* single-layer antimonene contacted by Ti(10-11): ML-r2SCAN+rVV10 unrelaxed work of separation W$_{sep}$ 3.7 J m⁻²
* single-layer phosphorene contacted by 1T-TaSe$_{2}$: ML-r2SCAN+rVV10 unrelaxed work of separation W$_{sep}$ 0.3 J m⁻²
* single-layer h-BN contacted by TiTe$_{2}$: ML-r2SCAN+rVV10 unrelaxed work of separation W$_{sep}$ 0.3 J m⁻²
* monolayer PtSe2 on Fe(100): ML-r2SCAN+rVV10 unrelaxed work of separation W$_{sep}$ 2.4 J m⁻²
* single-layer HfSe$_{2}$ contacted by Bi(0001): ML-r2SCAN+rVV10 unrelaxed work of separation W$_{sep}$ 0.3 J m⁻²
* single-layer GeS contacted by Ga(010): ML-r2SCAN+rVV10 unrelaxed work of separation W$_{sep}$ 1.1 J m⁻²
* single-layer SnSe$_{2}$ contacted by Ir(111): ML-r2SCAN+rVV10 unrelaxed work of separation W$_{sep}$ 2.8 J m⁻²
* single-layer MoSe$_{2}$ contacted by ZrSiSe: ML-r2SCAN+rVV10 unrelaxed work of separation W$_{sep}$ 0.3 J m⁻²
* single-layer MoSSe (Se side down) contacted by In(101): ML-r2SCAN+rVV10 unrelaxed work of separation W$_{sep}$ 0.4 J m⁻²
* single-layer PtS$_{2}$ contacted by TiS$_{2}$: ML-r2SCAN+rVV10 unrelaxed work of separation W$_{sep}$ 0.3 J m⁻²
* single-layer PtSe$_{2}$ contacted by Al(111): ML-r2SCAN+rVV10 unrelaxed work of separation W$_{sep}$ 0.7 J m⁻²
* single-layer MoSSe (Se side down) contacted by RhTe$_{2}$: ML-r2SCAN+rVV10 unrelaxed work of separation W$_{sep}$ 0.3 J m⁻²